At the ML-r²SCAN with hybrid band edges level, amorphous Sr0.7Er0.3O1.15 on Ge (remark: a learned potential made the glass; this method failed a lab check; 4f levels left out) shows a conduction-band offset ΔE<sub>c</sub> (Sr<sub>0.7</sub>Er<sub>0.3</sub>O<sub>1.15</sub> relative to Ge) of 2.04 eV. At the ML-r²SCAN with hybrid band edges level, amorphous Ta0.9Y0.1O2.4 on GaN (remark: a learned potential made the glass; this method failed a lab check) shows a conduction-band offset ΔE<sub>c</sub> (Ta<sub>0.9</sub>Y<sub>0.1</sub>O<sub>2.4</sub> relative to GaN) of 1.33 eV. According to ML-r²SCAN with hybrid band edges, monolayer WS<sub>2</sub> with a Ta<sub>0.9</sub>B<sub>0.1</sub>O<sub>2.4</sub> overlayer (remark: a learned potential made the glass; this method failed a lab check) has a conduction-band offset ΔE<sub>c</sub> (Ta<sub>0.9</sub>B<sub>0.1</sub>O<sub>2.4</sub> relative to WS<sub>2</sub>) of 0.64 eV. At the ML-r²SCAN with hybrid band edges level, GaN with a Ge<sub>0.6</sub>Y<sub>0.4</sub>O<sub>1.8</sub> overlayer (remark: a learned potential made the glass; this method failed a lab check) shows a conduction-band offset ΔE<sub>c</sub> (Ge<sub>0.6</sub>Y<sub>0.4</sub>O<sub>1.8</sub> relative to GaN) of 1.26 eV. At the ML-r²SCAN with hybrid band edges level, monolayer MoS<sub>2</sub> with a Mg<sub>2</sub>Ta<sub>2</sub>O<sub>7</sub> overlayer (remark: a learned potential made the glass; this method failed a lab check) shows a conduction-band offset ΔE<sub>c</sub> (Mg<sub>2</sub>Ta<sub>2</sub>O<sub>7</sub> relative to MoS<sub>2</sub>) of 2.20 eV. According to ML-r²SCAN with hybrid band edges, GaN with a Ti<sub>0.6</sub>Er<sub>0.4</sub>O<sub>1.8</sub> overlayer (remark: a learned potential made the glass; this method failed a lab check; 4f levels left out) has a conduction-band offset ΔE<sub>c</sub> (Ti<sub>0.6</sub>Er<sub>0.4</sub>O<sub>1.8</sub> relative to GaN) of 0.92 eV. At the ML-r²SCAN with hybrid band edges level, 4H-SiC with a Mg<sub>0.5</sub>Zr<sub>0.5</sub>O<sub>0.91</sub>N<sub>0.39</sub> overlayer (remark: a learned potential made the glass; this method failed a lab check) shows a conduction-band offset ΔE<sub>c</sub> (Mg<sub>0.5</sub>Zr<sub>0.5</sub>O<sub>0.91</sub>N<sub>0.39</sub> relative to 4H-SiC) of -0.09 eV. At the ML-r²SCAN with hybrid band edges level, GaN with an Al<sub>0.9</sub>Hf<sub>0.1</sub>O<sub>1.33</sub>N<sub>0.15</sub> overlayer (remark: a learned potential made the glass; this method failed a lab check) shows a conduction-band offset ΔE<sub>c</sub> (Al<sub>0.9</sub>Hf<sub>0.1</sub>O<sub>1.33</sub>N<sub>0.15</sub> relative to GaN) of 2.32 eV. According to ML-r²SCAN with hybrid band edges, amorphous Y0.7Ba0.3O0.98N0.25 on 4H-SiC (remark: a learned potential made the glass; this method failed a lab check) has a conduction-band offset ΔE<sub>c</sub> (Y<sub>0.7</sub>Ba<sub>0.3</sub>O<sub>0.98</sub>N<sub>0.25</sub> relative to 4H-SiC) of -0.34 eV. According to ML-r²SCAN with hybrid band edges, GaN with a Ti<sub>0.6</sub>Sm<sub>0.4</sub>O<sub>1.8</sub> overlayer (remark: a learned potential made the glass; this method failed a lab check; 4f levels left out) has a conduction-band offset ΔE<sub>c</sub> (Ti<sub>0.6</sub>Sm<sub>0.4</sub>O<sub>1.8</sub> relative to GaN) of 0.99 eV. At the ML-r²SCAN with hybrid band edges level, GaN with a Sr<sub>0.6</sub>Ti<sub>0.4</sub>O<sub>1.02</sub>N<sub>0.25</sub> overlayer (remark: a learned potential made the glass; this method failed a lab check) shows a conduction-band offset ΔE<sub>c</sub> (Sr<sub>0.6</sub>Ti<sub>0.4</sub>O<sub>1.02</sub>N<sub>0.25</sub> relative to GaN) of 1.50 eV. According to ML-r²SCAN with hybrid band edges, amorphous Si0.6Tb0.4O1.8 on Si (remark: a learned potential made the glass; this method failed a lab check; 4f levels left out) has a conduction-band offset ΔE<sub>c</sub> (Si<sub>0.6</sub>Tb<sub>0.4</sub>O<sub>1.8</sub> relative to Si) of 2.24 eV. According to ML-r²SCAN with hybrid band edges, amorphous Ta0.8Sn0.2O1.6 on Si3Ge (remark: a learned potential made the glass; this method failed a lab check) has a conduction-band offset ΔE<sub>c</sub> (Ta<sub>0.8</sub>Sn<sub>0.2</sub>O<sub>1.6</sub> relative to Si<sub>3</sub>Ge) of 0.91 eV. According to ML-r²SCAN with hybrid band edges, amorphous Tb1O0.91N0.39 on GaN (remark: a learned potential made the glass; this method failed a lab check; 4f levels left out) has a conduction-band offset ΔE<sub>c</sub> (Tb<sub>1</sub>O<sub>0.91</sub>N<sub>0.39</sub> relative to GaN) of 0.71 eV. At the ML-r²SCAN with hybrid band edges level, InAs with an Al<sub>2</sub>Mg<sub>2</sub>O<sub>5</sub> overlayer (remark: a learned potential made the glass; this method failed a lab check) shows a conduction-band offset ΔE<sub>c</sub> (Al<sub>2</sub>Mg<sub>2</sub>O<sub>5</sub> relative to InAs) of 3.27 eV. According to ML-r²SCAN with hybrid band edges, amorphous Si0.6Al0.4O1.8 on Si (remark: a learned potential made the glass; this method failed a lab check) has a conduction-band offset ΔE<sub>c</sub> (Si<sub>0.6</sub>Al<sub>0.4</sub>O<sub>1.8</sub> relative to Si) of 2.46 eV.